Calculated results with some random noise added

| crystal | space group | case | functional | remark | result |
|---|---|---|---|---|---|
| ZnSe | F-43m | Hf in interstitial configuration in the +4 charge state, zinc-blende | approximate r2SCAN | In r2SCAN a form with the displaced host atom further from the guest, or the host further rearranged, lies up to 0.1 eV below the lowest compact form | rate-limiting migration barrier (in all three dimensions) 1.04 eV |
| rutile GeO2 | - | interstitially diffusing C in charge state +4 | approximate HSE06 | - | migration enthalpy (along [0 0 1]) 1.69 eV |
| Al2O3 | - | Cl_i carrying total charge +1, corundum | approximate HSE06 | - | diffusion barrier (in all three dimensions) 1.02 eV |
| AlN | P63mc | In on Al moving with a neighbouring V_Al, q = -3, wurtzite | approximate r2SCAN | - | migration enthalpy (within the (0 0 1) plane) 2 eV |
| Si3N4 | P63/m | C_N bound to a nearest-neighbour N vacancy [0], β-phase | approximate r2SCAN | In r2SCAN a form with the empty site further from the guest, or the host further rearranged, lies up to 0.4 eV below the lowest compact form; The program warned of excitonic_instability at the lowest form or on the highest hop, so an electronic state may not be the lowest; At the highest saddle the closed shell isn't the lowest electronic state | kinetic barrier to long-range diffusion (at least along [0 0 1]) 5.2 eV |
| GaN | P63mc | interstitial fluorine diffusion, wurtzite, charge -1 | approximate r2SCAN | - | kinetic barrier to long-range diffusion (along [0 0 1]) 1.7 eV |
| zircon, ZrSiO4 | - | +3 state of Sb on interstitial sites | approximate HSE06 | - | hopping barrier for long-range diffusion (along [0 0 1]) 1.75 eV |
| GaSb | F-43m | H_i, q = -1, zinc-blende | approximate HSE06 | - | migration barrier (in all three dimensions) 1.01 eV |